* Ga2O2(SeO3) (Pbcm): ML-r2SCAN+rVV10 effective hole mass 3.6 m_0
* TiO(TeO3) (P-1): ML-r2SCAN+U and HSE06 static εr 28.2
* amorphous Ti60Pd40 oxide: ML-r2SCAN with HSE06's shift (remark: a learned potential made the glass; this method failed a lab check) estimated Tauc gap 3.51 eV
* HoSb7O12 (Im-3): ML-DFT (r2SCAN) compression modulus 40.1 GPa
* Ba6Ta2TiGeO15 (R-3): ML-DD-r2SCANH with spin-orbit coupling estimated E_gap 5.52 eV
* C20H14S2 (P-1): ML-r2SCAN+rVV10 rigidity modulus 5.2 GPa
* Gd2Cr3O12 (Pba2): ML-r2SCAN+D4 compression modulus 47.1 GPa
* Rb2NaEuI6 (Fm-3m): ML-r2SCAN+rVV10 bare plasma frequency ωpl 0.91 eV
* Sc5RhIr4 (P4/mmm): ML-DFT (r2SCAN) compression modulus 174 GPa
* Fr2RbSn2Cl9 (Pbam): ML-hybrid DFT (HSE06) estimated E_gap 1.98 eV
* tantalum(V) oxide (C2/c), substitutional Fe on the Ta site: ML-r2SCAN with HSE06 band edges (remark: further charges may be stable) acceptor level (0/-1) above Ev 1.45 eV
* SrPd4Si12 (Im-3): ML-DFT (r2SCAN) bare plasma frequency ωpl 4.01 eV
* GaAs0.6875P0.25Sb0.0625/GaAs heterojunction on In0.9375Al0.0625P(001): ML-HSE06 + spin-orbit coupling (remark: this method failed a lab check) electron barrier from GaAs0.6875P0.25Sb0.0625 into GaAs -0.09 eV
* Sr3Ge6O9N4 (C2): ML-r2SCAN and HSE06 ε∞ 3.26
* SrHfN2 (P4/nmm), Hf-on-Sr antisite defect, in the growth that favours it most: ML-r2SCAN with HSE06 band edges (remark: further charges may be stable) formation energy with the Fermi level at midgap 0.65 eV
* BaMgSb2O7 (Cmc21), at 300 K: ML-DFT (r2SCAN) lattice thermal conductivity without isotope scattering 5.2 W/m·K
* melt-quenched amorphous Al0.67Si0.24Sr0.09O1.575: ML-r2SCAN+rVV10 (remark: a learned potential made the glass) E-modulus 109 GPa
* LaAu2In (Fm-3m), (11-26) surface: ML-DFT (r2SCAN) surface energy per unit area 0.88 J/m2
* KNaBrCl3O (Cm): ML-r2SCAN+rVV10 rigidity modulus 6.7 GPa
* Cs4FeRuO6 (Amm2): ML-r2SCAN+U effective hole mass 19.0 m_0
* zinc germanium nitride (I-42d), substitutional Nd on the Zn site: ML-r2SCAN with HSE06 band edges (remark: further charges may be stable; 4f levels left out) donor level (+1/0) above Ev 3.02 eV
* Dy10O12(SeO4)3 (C2): ML-DFT (r2SCAN) (remark: without LO-TO splitting) maximum zone-center phonon frequency (no LO-TO splitting) 882 cm⁻¹
* 2L-MoO3: ML-r2SCAN+rVV10 (remark: this method failed a lab check) W_sep 0.381 J/m2
* CAS2 (P2_1/c): ML-hybrid DFT (HSE06) ε∞ 2.41